formula  case  theory  enthalpy of dissolution of the solute from its elemental form [eV]
bcc Ta  dilute Hf solute  ML-r2SCAN  0.50